According to ML-r2SCAN+D3, amorphous Ga4Si8Sb54Se34 (at.%) (remark: a learned potential made the glass) has an estimated band gap excluding tail states of 1.16 eV. At the ML-HSE06 level, amorphous Ga17Se56S27 (at.%) (remark: a learned potential made the glass) shows an estimated band gap excluding tail states of 1.93 eV. At the ML-r²SCAN level, amorphous Al2O3–La2O3–SiO2–Y2O3 (59.3 mol% Al2O3, 12.4 mol% La2O3, 23 mol% SiO2, 5.3 mol% Y2O3) (remark: a learned potential made the glass) shows an estimated band gap E_g including band-tail states of 4.25 eV. According to ML-HSE06, amorphous SrO–SiO2–Al2O3 (74.3 mol% SrO, 20.9 mol% SiO2, 4.7 mol% Al2O3) (remark: a learned potential made the glass) has an estimated band gap E_g including band-tail states of 4.49 eV. At the ML-HSE06 level, amorphous Si5Sb29Se66 (at.%) (remark: a learned potential made the glass) shows an estimated band gap excluding tail states of 1.77 eV. At the ML-HSE06 level, amorphous SiO2–Y2O3 (96.4 mol% SiO2, 3.6 mol% Y2O3) (remark: a learned potential made the glass) shows an estimated band gap E_g including band-tail states of 6.26 eV. According to ML-r²SCAN, amorphous Si77Y23 oxynitride with 7% N (remark: a learned potential made the glass) has an estimated band gap E_g including band-tail states of 4.15 eV. At the ML-r2SCAN+D3 level, amorphous Ga17Ge27Se41S15 (at.%) (remark: a learned potential made the glass) shows an estimated band gap excluding tail states of 1.79 eV. At the ML-r2SCAN+D3 level, amorphous Ge25Sb21S54 (at.%) (remark: a learned potential made the glass) shows an estimated band gap excluding tail states of 1.71 eV. According to ML-HSE06, amorphous SiO2–Ta2O5–La2O3 (70.1 mol% SiO2, 20.1 mol% Ta2O5, 9.7 mol% La2O3) (remark: a learned potential made the glass) has an estimated band gap E_g including band-tail states of 5.24 eV. At the ML-HSE06 level, amorphous Ga14As10Te12S64 (at.%) (remark: a learned potential made the glass) shows an estimated band gap excluding tail states of 1.87 eV. According to ML-r2SCAN+D3, amorphous Ge19Si7As52S22 (at.%) (remark: a learned potential made the glass) has an estimated band gap excluding tail states of 1.45 eV. According to ML-HSE06, amorphous Al2O3–SiO2–SrO–TiO2 (53.8 mol% Al2O3, 21.5 mol% SiO2, 16.9 mol% SrO, 7.7 mol% TiO2) (remark: a learned potential made the glass) has an estimated band gap E_g including band-tail states of 4.76 eV. According to ML-HSE06, amorphous SiO2–Al2O3–Ta2O5–La2O3 (85.7 mol% SiO2, 5.1 mol% Al2O3, 5.1 mol% Ta2O5, 4 mol% La2O3) (remark: a learned potential made the glass) has an estimated band gap E_g including band-tail states of 5.47 eV. According to ML-r2SCAN+D3, amorphous Si8As39Te24Se29 (at.%) (remark: a learned potential made the glass) has an estimated band gap excluding tail states of 1.41 eV. At the ML-r²SCAN level, amorphous Si0.59Al0.41O1.54N0.17 (remark: a learned potential made the glass) shows an estimated band gap E_g including band-tail states of 3.96 eV. At the ML-r2SCAN+D3 level, amorphous Ge36Te53Se11 (at.%) (remark: a learned potential made the glass) shows an estimated band gap excluding tail states of 0.97 eV. At the ML-HSE06 level, amorphous Ge3As15Te45Se37 (at.%) (remark: a learned potential made the glass) shows an estimated band gap excluding tail states of 1.53 eV. According to ML-r2SCAN+D3, amorphous Ga24Si15Te61 (at.%) (remark: a learned potential made the glass) has an estimated band gap excluding tail states of 1.30 eV. According to ML-r²SCAN, amorphous Si75Y25 oxide (remark: a learned potential made the glass) has an estimated band gap E_g including band-tail states of 4.77 eV. According to ML-HSE06, amorphous Si0.94Sc0.06O1.74N0.15 (remark: a learned potential made the glass) has an estimated band gap E_g including band-tail states of 5.14 eV. According to ML-HSE06, amorphous La2O3–SiO2–Al2O3 (36.2 mol% La2O3, 46.2 mol% SiO2, 17.7 mol% Al2O3) (remark: a learned potential made the glass) has an estimated band gap E_g including band-tail states of 5.53 eV. At the ML-r2SCAN+D3 level, amorphous As33Sb17Se50 (at.%) (remark: a learned potential made the glass) shows an estimated band gap excluding tail states of 1.53 eV. At the ML-r²SCAN level, amorphous Ta2O5–SiO2–CaO (31.6 mol% Ta2O5, 36.8 mol% SiO2, 31.6 mol% CaO) (remark: a learned potential made the glass) shows an estimated band gap E_g including band-tail states of 3.91 eV.